Estimated by a model fitted to DFT

## diamond-cubic Ge (space group Fd-3m), Zn at a Ge site next to a H interstitial
ML-HSE06 results
binding energy when E_F lies at the valence band's top: 1.1 eV

## β-Ga2O3, one Na atom in place of a host Ga atom directly beside a single H interstitial
surrogate HSE06 results
binding energy with pair and constituents neutral: 4.17 eV

## MgO (space group Fm-3m), complex of silver replacing a magnesium atom and lanthanum at a magnesium site
ML-predicted HSE06 results
binding energy (positive if they attract) (Ag_Mg(-1) + La_Mg(+1) → Ag_Mg–La_Mg(0)): 0.52 eV

## α-Al2O3, Sc on Al's site next to Y on Al's site
estimated HSE06 results
neutral complex dissociation energy: 0.11 eV

## orthorhombic Si2N2O, nearest-neighbor pair of substitutional Ti on the Si sublattice and a Be atom occupying a Si site
surrogate HSE06 results
binding energy of the pair in charge state -1: 0.39 eV

## zinc-blende GaSb, Hf substituting for Ga and the Ga_Sb substitutional defect on neighbouring sites
surrogate HSE06 results
energy lowering upon pairing, Ga_Sb(-2) + Hf_Ga(+1) → Ga_Sb–Hf_Ga(-1): 0.77 eV

## tetragonal SrTiO3 (space group I4/mcm), Na occupying one Sr site with a single Zr atom replacing Ti as its nearest neighbour
ML-HSE06 results
charge-conserving binding energy for Na_Sr(-1) + Zr_Ti(0) → Na_Sr–Zr_Ti(-1): -0.15 eV

## HfZrO4 (space group Pc), Al-on-Hf substitution directly beside one Be atom in an interstitial position, an ordered alloy
ML-predicted HSE06 results
fixed-charge binding energy for Al_Hf(0) + Be_i(+2) → Al_Hf–Be_i(+2): 0.74 eV

## monoclinic ZrO2, Al on Zr's site next to Ni on Zr's site
ML-HSE06 results
stabilization energy of the pair in Al_Zr(0) + Ni_Zr(0) → Al_Zr–Ni_Zr(0): 0.94 eV

## 3C-SiC (space group F-43m), nearest-neighbor pair of a Cr_C substitution and bismuth at a silicon site
surrogate HSE06 results
neutral complex dissociation energy: 0.46 eV

## polar orthorhombic HfO2, Ca-on-Hf substitution as a nearest neighbour of interstitial Cu
ML-HSE06 results
charge-conserving binding energy for Ca_Hf(-1) + Cu_i(+2) → Ca_Hf–Cu_i(+1): 1.19 eV

## 2H-WS2, Ti_W-Zr_W complex
ML-HSE06 results
binding energy for E_F pinned at mid-gap: -0.48 eV